Machine-learned estimates follow: all values approximate what the named method would give, and none is a calculation or measurement. Some random noise has been added.

For a single iron adatom immediately neighbouring an extra chromium atom on the monolayer in MoSe2 monolayer, we find the ML-HSE defect binding energy (pair and separate parts all uncharged, positive means bound) to be 2.02 eV.
For a Br-on-O substitution next to a Ge-on-Mg substitution (BrO–GeMg) in B1 MgO, the binding energy (positive if they attract) (between neutral defects) at the ML-HSE level of theory is 0.2 eV.
Q: What is the ML-HSE binding energy (positive if they attract) (between neutral defects) for the Bi-Ta pair (BiN–TaAl) in wurtzite aluminium nitride? A: 0.0 eV.
For a Bi–Mn defect pair (Bi_{Te}–Mn_{i}) in ZnTe (No. 216), ML-HSE gives the binding energy of the complex for neutral pair from neutral constituents (positive means attraction) as 2.2 eV.
For MoSe2 monolayer with the tungsten adatom sitting right next to an adsorbed palladium atom, the binding energy (separated minus paired, all defects neutral) at the ML-HSE level of theory is 1.97 eV.
The binding energy Eb (neutral pair from neutral constituents, energy released on pairing) for a vacancy of Be next to interstitial Li in wurtzite BeO (P63mc), according to ML-HSE, is 9.2 eV.
The ML-HSE value of the binding energy (neutral pair relative to its separate neutral parts, positive if bound) for a pair of adjacent defects in WSe2 monolayer comprising an added aluminum atom on top of the layer and an added ruthenium atom on top of the layer is 2.11 eV.
If you need the binding energy for neutral defects (> 0 is attractive) for Cu_i–Se_N in c-boron nitride, ML-HSE gives about 0.72 eV.
With the ML-HSE functional, the binding energy (positive if they attract) (between neutral defects) for a defect pair of a substitutional C impurity at the Ga site and a substitutional Bi impurity at the O site (C_Ga–Bi_O) in beta-Ga2O3 (C2/m) works out to 1.5 eV.
If you need the pair binding energy (neutral defects, > 0 is attractive) for a pair made of an interstitial vanadium atom and a Mo-for-Zn substitution in zinc-blende ZnS, ML-HSE gives 2.7 eV.
The E_b (positive means attraction) for neutral defects for the Ge–F complex (Ge_Sn–F_O) in α-tin monoxide, according to ML-HSE, is 0.1 eV.
The value we adopt for the ML-HSE association energy (positive if bound) for neutral pair from neutral constituents of Fe on Sc's site next to interstitial Cl in cubic Sc2O3 (Ia-3) is 2.0 eV.
Property: complex binding energy (neutral pair from neutral constituents, positive means attraction); system: the (H_S + O_i) complex in 2H-S2W (P63/mmc); ML-HSE value: about 3.16 eV.
The ML-HSE data give the association energy for neutral defects (isolated defects minus complex) for Pd on Ga's site next to interstitial Hf in wurtzite GaN (P63mc) as about 4.2 eV.
The ML-HSE pairing energy for neutral pair from neutral constituents (energy released on pairing) for S on O's site next to Sb on O's site in alpha-SnO (P4/nmm) is 0.06 eV.
For reference, the ML-HSE binding energy (> 0 is attractive) for neutral pair from neutral constituents for the bismuth–boron complex (Bi_{As}–B_{i}) in cubic boron arsenide is -0.1 eV.
Here the binding energy (positive if they attract) (between neutral defects) for nitrogen at an interstitial site neighboring zinc at an interstitial site in cubic Sc2O3 is given by ML-HSE as 4.73 eV.
